Surrogate-model predictions

Compound	Symmetry	System	Theory	Result
C	Fd-3m	C-site Mn with an adjacent C vacancy in the 0 charge state, diamond-cubic	ML-predicted r2SCAN	activation energy for migration 7.83 eV
Si2N2O	Cmc21	diffusing Al interstitials [0], orthorhombic	ML-estimated r2SCAN	activation energy for migration 0.77 eV
hafnon, HfSiO4	-	N(i)(-1)	ML-r2SCAN	long-range migration barrier 1.19 eV
ZnSe	F-43m	interstitial Mn diffusion, zinc-blende, charge +3	estimated r2SCAN	migration barrier 0.79 eV
NiSi	Pnma	vacancy-assisted Co on Si sites (with V_Si), orthorhombic	surrogate r2SCAN	migration enthalpy 1.79 eV
BN	-	+1 state of K in interstitial configuration, zinc-blende	ML-estimated HSE06	activation energy for migration 1.79 eV
GeO2	P3121	interstitial C atoms in charge state 0, α-quartz	estimated HSE06	long-range migration barrier 2.39 eV
BAs	F-43m	Ta(i), q = 0, zinc-blende	ML-estimated r2SCAN	kinetic barrier to long-range diffusion 2.68 eV
crystalline InGaZnO4, with Ga and Zn ordered in rows	-	P interstitial carrying total charge +3	surrogate HSE06	migration energy 1.63 eV
SiC	P63mc	vanadium migration by the interstitial mechanism, 4H, charge +3	ML-estimated DFT-r2SCAN	migration barrier 2.86 eV
zinc-blende ZnTe	-	0 state of interstitial S	surrogate r2SCAN	kinetic barrier to long-range diffusion 0.6 eV
AlAs	F-43m	Ca(i), q = +2, zinc-blende	surrogate r2SCAN	energy barrier for diffusion (excluding formation) 1.56 eV
SnO	-	Cr interstitial, q = 0, tetragonal	estimated r2SCAN	hopping barrier for long-range diffusion 0.78 eV
MgO	Fm-3m	Y interstitial in the +3 charge state, rock-salt	estimated r2SCAN	migration barrier 2.63 eV
Y2O3	Ia-3	migration of interstitial sulfur, bixbyite, charge -2	surrogate r2SCAN	migration barrier 1.66 eV
bixbyite Sc2O3	-	La_Sc bound to a nearest-neighbour Sc vacancy carrying total charge -3	surrogate r2SCAN	migration enthalpy 2.79 eV
Cu2O	-	interstitially diffusing P [+3], cuprite	ML-predicted r2SCAN	migration barrier 1.05 eV
β-Si3N4	-	diffusing Mn interstitials with charge +3	ML-predicted r2SCAN	migration barrier 0.23 eV
SiGe	-	Cr atom at an interstitial site [0], ordered zinc-blende	surrogate r2SCAN	long-range migration barrier 0.78 eV
In2O3	Ia-3	Sr substituting In and migrating via a In vacancy in charge state -4, bixbyite	surrogate HSE06	hopping barrier for long-range diffusion 2.36 eV
ZnS	F-43m	S-site I with an adjacent S vacancy [+3], zinc-blende	ML-predicted r2SCAN	migration barrier 1.95 eV
zinc-blende InP	-	mobile interstitial Zr, q = +2	ML-estimated r2SCAN	migration barrier 1.46 eV
ZnO	P63mc	mobile interstitial S [-2], wurtzite	ML-estimated r2SCAN	hopping barrier for long-range diffusion 0.95 eV
ZrO2	P42/nmc	mobile interstitial Hf, q = +2, tetragonal	estimated HSE06	migration enthalpy 2.3 eV
InGaAs2	-	Ti interstitial in charge state 0, ordered zinc-blende	ML-r2SCAN	migration barrier 0.84 eV
CaF2	-	-1 state of substitutional Sc on the Ca sublattice diffusing with a Ca vacancy, fluorite-type	surrogate r2SCAN	diffusion barrier 2.44 eV
Si	Fd-3m	0 state of vacancy-mediated Bi_Si (V_Si partner), diamond-cubic	ML-estimated HSE06	long-range migration barrier 1.98 eV
bulk 2H-MoS2	-	W atom at an interstitial site in the +2 charge state	ML-r2SCAN	migration barrier 1.28 eV
HfO2	-	Se_O–V_O complex, q = -2, polar orthorhombic	ML-predicted HSE06	diffusion barrier 3.47 eV
La2O3	P-3m1	substitutional Ba on the La sublattice diffusing with a La vacancy [-4], hexagonal	ML-r2SCAN	migration energy 1.99 eV
Al2O3	C2/m	migration of interstitial Te, θ-phase, charge +2	estimated HSE06	rate-limiting migration barrier 0.83 eV
BeO	-	Fe_Be with a neighbouring V_Be with charge -2, wurtzite	ML-estimated HSE06	migration barrier 2.13 eV